ML estimates for real and hypothetical materials:

[ML-r2SCAN+rVV10] amorphous tin-strontium-silicon (47 at.% Sn, 26 at.% Sr and 27 at.% Si) (remark: a learned potential made the glass): per-atom formation energy = -0.2 eV atom⁻¹
[an ML model of a dielectric-dependent hybrid+SOC] Ba0.5Ca0.5Zr0.5Hf0.5O3/LaScO3 heterojunction, pseudomorphic on KNbO3(001) (remark: this method failed a lab check): conduction-band offset (LaScO3 minus Ba0.5Ca0.5Zr0.5Hf0.5O3) = 1.0 eV
[ML-r2SCAN+rVV10] RePF4 (P21/m), (010) surface, from the bulk band edges: ionization potential = 6.6 eV
[an ML model of the study of a defect (r2SCAN, against HSE06's band edges, with one trapped carrier's self-interaction removed)] TlCu2TaS4 (Ama2, no. 40), Hf_Ta defect (remark: further charges may be stable): defect formation energy at mid-gap under the most favorable growth conditions = 0.4 eV
[ML-r2SCAN meta-GGA] Cu2HfO3 (P-62m, no. 189), (11-21)-oriented surface: ionization potential = 4.8 eV
[ML-r2SCAN with HSE06's shift] amorphous Ta15.5Nb8.5Y6.4O69.6 (remark: a learned potential made the glass; this method failed a lab check): predicted E_Tauc = 4.5 eV
[ML-r2SCAN meta-GGA] PtPbGe (Cmcm, no. 63): bulk modulus B = 85 GPa
[ML-HSE06 hybrid DFT] Zn2SnO4 (zinc orthostannate) (Cmmm, no. 65), F_O defect (remark: further charges may be stable): (+1/0) donor level above the valence band = 2.5 eV
[ML-DFT (PBEsol)] MgCo3Ga4 (P-3m1, no. 164), (0001)-oriented surface: workfunction = 3.5 eV
[ML-r2SCAN+rVV10 with HSE06 band edges] Bi2SiO5(110) [Cmc2_1] on a BaTiO3(110) [P4mm] substrate: valence-band offset (Bi2SiO5 minus BaTiO3) = 0.3 eV
[ML-r2SCAN with HSE06 band edges] Nb3Sn–InP(110) interface (remark: this method failed a lab check): E_c − E_F at the interface = 0.4 eV
[an ML model of a learned potential] amorphous Ta39As39Mg22 oxynitride with 33% N: ρ_mass = 5.8 g/cm3